# Neural-network predictions for known or invented materials (not calculations)

crystal & space group & system & theory & result \\
\hline
tetragonal AgMg$_{2}$GaTe$_{4}$ & I$\bar{4}$2m & absolute temperature 300 K & ML-r²SCAN & isotopically pure lattice thermal conductivity 2.89 W m⁻¹ K⁻¹ \\
K4OBr2 & I4/mmm & at 300 K & ML-r²SCAN & isotopically pure lattice thermal conductivity 0.70 W m⁻¹ K⁻¹ \\
triclinic Be$_{7}$Cd$_{7}$Bi$_{2}$TeS$_{16}$ & P$\bar{1}$ & absolute temperature 300 K & ML-r2SCAN+rVV10 & isotopically pure lattice thermal conductivity 1.88 W m⁻¹ K⁻¹ \\
orthorhombic Ge$_{5}$Sb$_{4}$Se$_{4}$S$_{5}$O$_{2}$ & Pnma & temperature: 300 & ML-r²SCAN & directionally averaged lattice thermal conductivity κ$_{l}$ at 300 K for a monoisotopic composition (Peierls–Boltzmann equation, r2SCAN) 0.98 W m⁻¹ K⁻¹ \\
monoclinic V$_{4}$CuNiO$_{12}$ & P2$_{1}$/c & temperature: 300 & ML-r²SCAN & directionally averaged lattice thermal conductivity κ$_{l}$ at 300 K for a monoisotopic composition (Peierls–Boltzmann equation, r2SCAN) 2.96 W m⁻¹ K⁻¹ \\
cubic Hf$_{4}$P$_{6}$N$_{12}$Se & I$\bar{4}$3m & absolute temperature 300 K & ML-r²SCAN & isotopically pure lattice thermal conductivity 7.8 W m⁻¹ K⁻¹ \\
trigonal Sr$_{2}$Zn$_{2}$O$_{2}$TeSe & P3m1 & absolute temperature 300 K & ML-r²SCAN & isotopically pure lattice thermal conductivity 4.1 W m⁻¹ K⁻¹ \\
monoclinic CaSeF & C2 & absolute temperature 300 K & ML-r²SCAN & isotopically pure lattice thermal conductivity 2.20 W m⁻¹ K⁻¹ \\
monoclinic Mg$_{2}$Fe$_{3}$O$_{8}$ & C2/m & absolute temperature 300 K & ML-r2SCAN+U & isotopically pure lattice thermal conductivity 8.5 W m⁻¹ K⁻¹ \\
tetragonal CaCu$_{2}$O$_{4}$ & I4$_{1}$/a & absolute temperature 300 K & ML-r²SCAN & isotopically pure lattice thermal conductivity 17.4 W m⁻¹ K⁻¹ \\
AlAsO4 & I41md & at 300 K & ML-r²SCAN & isotopically pure lattice thermal conductivity 28.0 W m⁻¹ K⁻¹ \\
Fe4GeO8 & P63mc & at 300 K & ML-r²SCAN & isotopically pure lattice thermal conductivity 9.3 W m⁻¹ K⁻¹ \\
monoclinic MgP$_{3}$O$_{9}$ & C2 & absolute temperature 300 K & ML-r²SCAN & isotopically pure lattice thermal conductivity 2.26 W m⁻¹ K⁻¹ \\
orthorhombic BiMgS$_{2}$Br & Pnma & absolute temperature 300 K & ML-r²SCAN & isotopically pure lattice thermal conductivity 1.41 W m⁻¹ K⁻¹ \\
tetragonal CuInGeS$_{4}$ & I$\bar{4}$ & absolute temperature 300 K & ML-r²SCAN & isotopically pure lattice thermal conductivity 7.5 W m⁻¹ K⁻¹ \\
rhombohedral Mg$_{3}$Cd$_{6}$P$_{4}$O$_{19}$ & R32 & absolute temperature 300 K & ML-r²SCAN & isotopically pure lattice thermal conductivity 1.66 W m⁻¹ K⁻¹ \\